ML-DFT (r2SCAN) predicts that Ge4 Ta3 Y2 (P21/c) has an imaginary part of the interband dielectric function at 1.25 eV of 21.7.

ML-DFT (r2SCAN) gives Ca1 In3 Pt4 (P4/mmm) an imaginary part of the interband dielectric function at 1.25 eV of 19.8.

ML-DFT (r2SCAN) gives TbRhP (Pnma) an imaginary part of the interband dielectric function at 1.25 eV of 15.4.

ML-DFT (r2SCAN) gives Cu1 Pt4 (R-3m) an imaginary part of the interband dielectric function at 1.25 eV of 33.9.

ML-DFT (r2SCAN) gives Ca3 Co2 Ge24 Mn2 Pd12 (I4/mmm) an imaginary part of the interband dielectric function at 1.25 eV of 31.9.

ML-r²SCAN+rVV10 gives Bi1 Ga2 Sr1 (P21/m) an imaginary part of the interband dielectric function at 1.25 eV of 24.7.

ML-DFT (r2SCAN) gives Ca1 Pd4 Pt2 (I4/mmm) an imaginary part of the interband dielectric function at 1.25 eV of 29.0.

ML-DFT (r2SCAN) predicts that Al1 Pd1 Zn11 (C2/m) has an imaginary part of the interband dielectric function at 1.25 eV of 51.6.

ML-r²SCAN+rVV10 predicts that As2 In1 Sr2 (Cmc21) has an imaginary part of the interband dielectric function at 1.25 eV of 3.06.

ML-DFT (r2SCAN) predicts that La2 Pd1 Sn2 (C2/m) has an imaginary part of the interband dielectric function at 1.25 eV of 20.3.

ML-DFT (r2SCAN) gives LaCoNiGe2 (I-4m2) an imaginary part of the interband dielectric function at 1.25 eV of 14.6.

ML-DFT (r2SCAN) gives Y1 Zn8 (I4/mmm) an imaginary part of the interband dielectric function at 1.25 eV of 57.9.

ML-DFT (r2SCAN) gives Bi2 Cu5 Se2 (C2/m) an imaginary part of the interband dielectric function at 1.25 eV of 17.2.

ML-DFT (r2SCAN) predicts that SrCaGa2 (P4/mmm) has an imaginary part of the interband dielectric function at 1.25 eV of 18.2.

ML-DFT (r2SCAN) gives Lu8CoIn3 (P63mc) an imaginary part of the interband dielectric function at 1.25 eV of 33.8.

ML-DFT (r2SCAN) predicts that Ir3 Ni7 Si4 (C2/m) has an imaginary part of the interband dielectric function at 1.25 eV of 35.6.